Estimates, from a fitted model

Columns: ML-estimated band gap [electron-volts]; ML-estimated Young's modulus [GPa]; ML-estimated melting temperature [K]; ML-estimated bulk modulus K [GPa]; ML-estimated Debye characteristic temperature [K]
Ba2 O7 Ta2 4.04, 160, 1956, 106, 354
Al1 F4 Li1 (I41/a) 12.34, 100, 892, 70, 552
Ge1 O3 Sr2 3.11, 100, 1557, 74, 339
Cd1 Cl4 Mn3 Se2 3.28, 39, 1035, 35.6, 208
Ge1 O5 P1 Ta1 3.15, 110, 1387, 65, 380
RbYSe0.16Te1.84 2.28, 45, 1546, 30.0, 189
Ba1 F1 Se1 2.10, 54, 1275, 43.0, 230
F3 Li1 Sr1 11.03, 110, 1239, 79, 470